Rough figures, taken from calculations and perturbed at random

formula  space group  system  method  remark  result
hexagonal La2O3  P-3m1  F on O's site next to Hf on La's site  approximate hybrid DFT (HSE06)  -  binding energy of the complex (positive = bound) for (F_O–Hf_La)′′ formed from F_O′ + Hf_La′ 0.16 eV
GaN (gallium nitride)  -  C_N–In_Ga pair  approximate hybrid DFT (HSE06)  -  (+3/0) CTL above the VBM 0.15 eV
LaAlO3  R-3c  Be migration by the interstitial mechanism, rhombohedral, charge +2  approximate DFT (r2SCAN)  -  3D migration energy barrier E_m 1 eV
β-Ga2O3  C2/m  N on O's site next to Ti on Ga's site  approximate hybrid DFT (HSE06)  -  binding energy of the complex (positive = bound) for E_F at midgap 0.31 eV
tetragonal rutile tin dioxide  -  In_Sn center  approximate hybrid DFT (HSE06)  -  (0/-1) CTL above the VBM 0.86 eV
4H-SiC  P63mc  Si on C's site next to vanadium (V, which isn't a vacancy) on Si's site  approximate hybrid DFT (HSE06)  -  binding energy of the complex (positive = bound) for (Si_C–vanadium_Si)••• formed from Si_C• + vanadium_Si• + h⁺ 1.23 eV
ordered Hf₀.₅Zr₀.₅O₂  Pc, monoclinic  Sc_Hf–Y_Zr pair, ordered alloy structure  approximate hybrid DFT (HSE06)  the host may rearrange around Sc_Hf–Y_Zr(+1); the host may rearrange around Sc_Hf(+1)  binding energy of the complex (positive = bound) for (Sc_Hf–Y_Zr)• formed from Sc_Hf• + Y_Zr× 0.7 eV
MgO (magnesium oxide)  -  Sc_Mg–Vac_Mg pair  approximate hybrid DFT (HSE06)  -  (+1/0) CTL above the VBM 0.21 eV
Al2O3  R-3c  Pt migration by the interstitial mechanism, corundum, charge 0  approximate DFT (r2SCAN)  r2SCAN's barrier changed by +0.32 eV from the smaller supercell to the larger, so it may not be converged in the cell's size  3D migration energy barrier E_m 0.91 eV
InP (indium phosphide)  -  C_P–P_In pair  approximate hybrid DFT (HSE06)  -  (0/-1) CTL above the VBM 1.38 eV
c-boron nitride  -  O_N center  approximate hybrid DFT (HSE06)  -  (+1/-1) CTL below the CBM 0.33 eV
monoclinic hafnium oxide  -  vacancy-mediated Si diffusion on the Hf sublattice, net charge -4  approximate hybrid DFT (HSE06)  -  migration energy (E_m) parallel to [1 1̄ 1̄] 5 eV
Si (silicon)  -  Bi_Si–Nᵢ pair  approximate hybrid DFT (HSE06)  -  binding energy of the complex (positive = bound) for (Bi_Si–Nᵢ)•• formed from Bi_Si• + Nᵢ• 0.3 eV
monoclinic zirconia  P2₁/c, monoclinic  C_O–Ge_Zr pair  approximate hybrid DFT (HSE06)  the host may rearrange around C_O(+4)  binding energy of the complex (positive = bound) for (C_O–Ge_Zr)•••• formed from C_O•••• + Ge_Zr× 2.36 eV
low quartz (silica)  -  C_O–Zr_Si pair  approximate hybrid DFT (HSE06)  the host may rearrange around C_O–Zr_Si(+1)  binding energy of the complex (positive = bound) for (C_O–Zr_Si)• formed from C_O• + Zr_Si× 0.95 eV
C  Fd-3m  Be on C's site next to Sn on C's site  approximate hybrid DFT (HSE06)  -  binding energy of the complex (positive = bound) for E_F at the CBM -1.1 eV
β-Si3N4  P63/m  C on Si's site next to a vacancy of Si  approximate hybrid DFT (HSE06)  C_Si–v_Si(+1) can rearrange into a lower defect; the host may rearrange around C_Si–v_Si(+1); C_Si–v_Si can rearrange into a lower defect; v_Si can rearrange into a lower defect  binding energy of the complex (positive = bound) for (C_Si–Vac_Si)• formed from C_Si• + Vac_Si× 3.12 eV
GaAs  F-43m  Fe migration by the interstitial mechanism, zinc-blende, charge +1, unpaired electrons: 3  approximate DFT (r2SCAN)  The search reached its limit of time before it had tried every likely hop, so a lower path is likelier than usual  3D migration energy barrier E_m 0.36 eV
anatase (titanium dioxide)  -  F_O–Vac_Ti pair  approximate hybrid DFT (HSE06)  the host may rearrange around F_O–v_Ti(+2); the host may rearrange around F_O–v_Ti(+1)  (+2/+1) CTL above the VBM 0.63 eV
wurtzite AlN  P63mc  B on Al's site next to interstitial N  approximate hybrid DFT (HSE06)  -  binding energy of the complex (positive = bound) for (B_Al–Nᵢ)•• formed from B_Al• + Nᵢ• 1.78 eV
InGaZnO₄ (IGZO)  P2/m, monoclinic  Hf_In–Fᵢ pair, ordered alloy structure  approximate hybrid DFT (HSE06)  Hf_In–F_i can rearrange into a lower defect; F_i can rearrange into a lower defect  binding energy of the complex (positive = bound) for neutral defects 2.58 eV
zinc-blende ZnS  F-43m  Ag on Zn's site next to Na on Zn's site  approximate hybrid DFT (HSE06)  the host may rearrange around Ag_Zn–Na_Zn(+1)  binding energy of the complex (positive = bound) for (Ag_Zn–Na_Zn)• formed from Ag_Zn• + Na_Zn′ + h⁺ 1.15 eV
alpha-SnO  P4/nmm  F on O's site next to N on O's site  approximate hybrid DFT (HSE06)  -  binding energy of the complex (positive = bound) for E_F at the VBM 0.41 eV